Estimated by a model fitted to DFT

ML-estimated HSE06 run on α-quartz SiO2, C on the O site paired with a Na_Si substitution (remark: shallow levels aren't counted) finished: CBM-referenced depth of ε(-2/-3) = 1.65 eV
ML-estimated HSE06 run on rutile GeO2 (P42/mnm), As on Ge's site next to interstitial vanadium (V, which isn't a vacancy) finished: pairing energy (As_Ge^{+} + vanadium_i^{3+} ⇌ (As_Ge-vanadium_i)^{4+}, positive = bound) = -0.87 eV
surrogate HSE06 run on In0.5Ga0.5As, with In and Ga in alternate (001) planes (the real alloy is mostly random), Sr on the In sublattice adjacent to the Si-on-Ga substitution finished: binding energy of the complex formed via Si_Ga(+1) + Sr_In(-1) → Si_Ga–Sr_In(0) = 0.33 eV
ML-estimated HSE06 run on cubic BN, In at a site normally held by B and one P atom in place of a host B atom side by side (remark: shallow levels aren't counted) finished: 0/-2 ionization level above the VBM = 5.56 eV